Neural-network predictions for possibly hypothetical materials (not simulated directly)

amorphous P41In31Sn22Ga6 oxide
functional: ML-r2SCAN
remark: a learned potential made the glass
static dielectric constant: 9.7